Read every value below as a machine-learned estimate of what the stated method would give, not as a calculation or measurement. Some random noise has been added.

For Be occupying one Mo site next to the S-on-Se substitution in ML molybdenum diselenide, we find the surrogate DFT-HSE06 pair dissociation energy (energy needed to split the neutral pair into isolated neutral defects) to be about 0.9 eV.
Applied to arsenic-site bromine neighboring aluminum-site silver in AlAs, surrogate DFT-HSE06 gives the binding energy (positive if they attract) (between neutral defects) as 2.85 eV.
The surrogate DFT-HSE06 number for the binding energy (positive if they attract) (between neutral defects) of the ($\mathrm{Zn_{i}}$ + $\mathrm{Fe_{C}}$) complex in cubic C (Fd$\bar{3}$m) is 7.46 eV.
In the surrogate DFT-HSE06 description of the N_i-Zr_i associate in zinc blende SiC, the E_bind for neutral defects (positive = bound) is 3.6 eV.
In surrogate DFT-HSE06, the complex binding energy for neutral defects (isolated defects minus complex) associated with the complex formed by Hf substituting for Zn and Be substituting for Zn in cubic zinc monoselenide is 1.0 eV.
